Surrogate-model predictions

α-quartz SiO2, 1NN complex of an extra Be atom between lattice sites with a vacancy on the O sublattice by estimated HSE06 (remark: shallow levels aren't counted) -> location of ε(-1/-2) above the valence band edge 7.65 eV
HfO2 [Pca21], interstitial Fe beside a C atom occupying a Hf site by ML-HSE06 (remark: shallow levels aren't counted) -> 0/-2 level relative to the VBM 4.2 eV
Si-I, nearest-neighbor pair of an extra, interstitial nickel atom and substitutional gold on the silicon sublattice by ML-estimated HSE06 (remark: shallow levels aren't counted) -> transition level above valence band (0/-1) 0.61 eV
molybdenite (MoS2) [P63/mmc], Ga on Mo's site next to Ti on Mo's site by surrogate HSE06 (remark: shallow levels aren't counted) -> ε(-1/-2) referenced to the valence band edge 0.51 eV
rock-salt MgO, Sc replacing a Mg atom paired with Zr replacing a Mg atom by ML-predicted HSE06 (remark: shallow levels aren't counted) -> thermodynamic +3/+2 level above the valence band 4.22 eV
cubic BN, H interstitial in the first coordination shell of Re at a site normally held by B by ML-estimated HSE06 (remark: shallow levels aren't counted) -> (0/-1) level measured from the valence band maximum 4.63 eV
β-Ga2O3, Ge atom occupying a Ga site beside substitutional C on the O sublattice by ML-predicted HSE06 (remark: shallow levels aren't counted) -> energy of the +1/0 transition above the valence band top 3.14 eV
cubic Y2O3 [Ia-3], N at an O site paired with interstitial Cu by ML-predicted HSE06 (remark: shallow levels aren't counted) -> E(+1/0) − E_VBM 2.44 eV
rutile GeO2 [P42/mnm], Zn at a Ge site paired with an extra, interstitial Li atom by ML-predicted HSE06 (remark: shallow levels aren't counted) -> E(0/-1) − E_VBM 0.81 eV
4H-SiC, Ge on Si's site next to O on Si's site by ML-HSE06 (remark: shallow levels aren't counted) -> thermodynamic charge transition level (+1/0) from the valence band 1.16 eV
theta-Al2O3 [C2/m], N on O's site next to Se on O's site by estimated HSE06 (remark: shallow levels aren't counted) -> ε(+1/0) above the valence band maximum 2.65 eV
2H-WS2 [P63/mmc], nearest-neighbor pair of a Se atom occupying a S site and a Na atom occupying a W site by ML-predicted HSE06 (remark: shallow levels aren't counted) -> ε(-1/-2) − E_V 0.77 eV
HfSiO4 [I41/amd], Y on Hf's site next to Zn on Hf's site by ML-HSE06 (remark: shallow levels aren't counted) -> E(-2/-3) − E_VBM 1.7 eV
bixbyite In2O3 [Ia-3], iron in place of one indium atom paired with substitutional molybdenum on the indium sublattice by ML-predicted HSE06 (remark: shallow levels aren't counted) -> +2/+1 level relative to the VBM 2.2 eV
ZB GaAs, In_Ga-Re_Ga pair by ML-HSE06 (remark: shallow levels aren't counted) -> ε(+2/+1) referenced to the valence band edge 0.23 eV
wurtzite ZnO, C_O-O_i pair by ML-predicted HSE06 (remark: shallow levels aren't counted) -> +4/+3 ionization level above the VBM 0.63 eV
hexagonal La2O3 [P-3m1], Ba at a La site next to Ti replacing a La atom by ML-estimated HSE06 (remark: shallow levels aren't counted) -> position of the 0/-1 level above the VBM 4 eV
zinc-blende BAs, Se at a site normally held by As next to a single Li atom replacing B by surrogate HSE06 (remark: shallow levels aren't counted) -> 0/-1 level relative to the VBM 0.45 eV
α-BeO, Ta on Be's site next to interstitial H by ML-HSE06 (remark: shallow levels aren't counted) -> transition level above valence band (+2/+1) 4.4 eV
cubic AlAs, Nb substituting for Al in the first coordination shell of substitutional Na on the Al site by ML-estimated HSE06 (remark: shallow levels aren't counted) -> transition level above valence band (0/-1) 1.13 eV
wurtzite GaN, substitutional molybdenum on the gallium sublattice beside lithium on the gallium site by ML-HSE06 (remark: shallow levels aren't counted) -> transition level above valence band (+1/0) 1.47 eV
zincblende Si0.5Ge0.5 [F-43m, cubic], complex formed by interstitial vanadium and a Si vacancy, compositionally ordered alloy by ML-estimated HSE06 (remark: shallow levels aren't counted) -> transition level above valence band (+1/0) 0.14 eV
alpha-Ge, nearest-neighbour pair of Pt substituting for Ge and a single In atom replacing Ge by ML-estimated HSE06 (remark: shallow levels aren't counted) -> position of the 0/-1 level above the VBM 0.32 eV
tetragonal SrTiO3, Ca on Ti's site next to Mg on Ti's site by ML-HSE06 (remark: shallow levels aren't counted) -> position of the -2/-4 level above the VBM 1.07 eV
rutile TiO2 [P42/mnm], Ag on Ti's site next to Li on Ti's site by ML-HSE06 (remark: shallow levels aren't counted) -> transition level above valence band (-2/-4) 1.04 eV
bixbyite Sc2O3, one I atom in place of a host O atom and P substituting for O side by side by estimated HSE06 (remark: shallow levels aren't counted) -> +2/0 ionization level above the VBM 2.74 eV
diamond, Cl on C's site next to S on C's site by ML-HSE06 (remark: shallow levels aren't counted) -> E(+3/+2) − E_VBM 0.94 eV
HfZrO4 [Pc], W at a site normally held by Zr as a nearest neighbour of Mg at a site normally held by Zr, an ordered alloy by estimated HSE06 (remark: shallow levels aren't counted) -> transition level above valence band (0/-1) 3.49 eV
monoclinic ZrO2, Ta on Zr's site next to Te on O's site by estimated HSE06 (remark: shallow levels aren't counted) -> energy of the +1/0 transition above the valence band top 4.4 eV
crystalline InGaZnO4, with Ga and Zn ordered in rows, Li on the In sublattice next to Si at a site normally held by In by surrogate HSE06 (remark: shallow levels aren't counted) -> thermodynamic charge transition level (+2/+1) from the valence band 0.14 eV
CuAu-I ordered InGaAs2 [P-4m2], As on In's site next to La on Ga's site, an ordered alloy by ML-estimated HSE06 (remark: shallow levels aren't counted) -> (+1/0) level measured from the valence band maximum 0.53 eV